Estimates for ideal, clean interfaces

Nb<sub>2</sub>GaC (0001) [P6<sub>3</sub>/mmc]/ScAl<sub>3</sub> (110) [Pm-3m] junction | ML-r2SCAN+rVV10 | work of separation: 3.5 J/m^2
TaVO<sub>5</sub> (100) [Pnma]/MgF<sub>2</sub> (101) [P4<sub>2</sub>/mnm] junction | ML-r2SCAN+rVV10 | work of separation: 0.31 J/m^2
IrO<sub>2</sub> (110) [P4<sub>2</sub>/mnm]/YNiSb (100) [F-43m] junction | ML-r2SCAN+rVV10 (remark: this method failed a lab check: work of separation) | work of separation: 2.98 J/m^2
TaB<sub>2</sub> (10-11) [P6/mmm]/ZnRh<sub>2</sub>O<sub>4</sub> (110) [Fd-3m] junction | ML-r2SCAN+rVV10 (remark: this method failed a lab check: work of separation) | work of separation: 3.09 J/m^2
NiSb<sub>2</sub> (010) [Pnnm]/ScGe<sub>2</sub> (010) [Cmcm] junction | ML-r2SCAN+rVV10 | work of separation: 1.76 J/m^2
HfB<sub>2</sub> (10-11) [P6/mmm]/ZnSnSb<sub>2</sub> (110) [I-42d] junction | ML-r2SCAN+rVV10 (remark: this method failed a lab check: work of separation) | work of separation: 1.65 J/m^2
Os (0001) [P6<sub>3</sub>/mmc]/HfIr<sub>3</sub> (100) [Pm-3m] junction | ML-r2SCAN+rVV10 | work of separation: 5.83 J/m^2
V<sub>3</sub>B<sub>4</sub> (110) [Immm]/Ir<sub>2</sub>P (110) [Fm-3m] junction | ML-r2SCAN+rVV10 | work of separation: 4.22 J/m^2